1. calcium bismuth hydride (Ca2BiH) in No. 129: ML-r²SCAN effective mass of electrons 0.48 m_e
2. La18 Nd1 O28 Se3 Yb1 in No. 5: ML-r²SCAN (remark: without LO-TO splitting) highest optical phonon frequency at Γ 548 1/cm
3. Mg2SiO4(100)/Ag(001) interface: ML-r²SCAN+rVV10 (remark: this method failed a lab check) ideal work of separation (W_sep) 0.80 J m⁻²
4. intermetallic Zn2MnIn in No. 225: ML-r²SCAN, quasi-harmonic to first order r²SCAN orientation-averaged coefficient of linear thermal expansion at 300 K 23.4 10⁻⁶/K
5. Hg4TeSe3 in P-43m: ML-HSE06+D3 predicted energy gap 0.00 eV
6. O in Al at 900 K: ML-r²SCAN Gibbs energy of GB segregation -0.29 eV
7. zirconium titanium scandium carbide (ZrTi3Sc2C2) in No. 156, neutral carbon-site vacancy, C-rich chemical potentials: ML-r²SCAN formation enthalpy 2.80 eV
8. 2L-PdSeS: ML-r²SCAN+rVV10 (remark: this method failed a lab check) interfacial work of separation 0.413 J m⁻²
9. iridium germanide (IrGe) in No. 62, (201) face: ML-LDA surface energy γ 1.86 J m⁻²
10. SnI2·12H2O in No. 14: ML-r²SCAN+rVV10 effective mass of a hole (m*h) 10.8 m_e
11. copper titanium oxide (CuTiO3) in No. 148, neutral copper-site vacancy, Cu-rich chemical potentials: ML-r²SCAN formation enthalpy 2.38 eV
12. Be2 O7 Pb1 Si2 in No. 1, (011) face: ML-r²SCAN surface energy γ 0.95 J m⁻²
13. C30H40S2 in P-1: ML-r²SCAN+rVV10 effective mass of electrons 4.5 m_e
14. CuC2N3H2 in No. 2: ML-r²SCAN directionally averaged lattice thermal conductivity κl at 300 K for a monoisotopic composition (Peierls–Boltzmann equation, r2SCAN) 1.90 W m-1 K-1
15. I1 Na1 O3 in No. 161, neutral iodine-site vacancy, I-rich chemical potentials: ML-r²SCAN formation enthalpy 4.10 eV
16. zinc calcium selenide (ZnCaSe2) in No. 122: ML-HSE06 with spin-orbit coupling where it matters, averaged at 300 K, over all directions average hole effective mass (HSE06) 0.96 m_e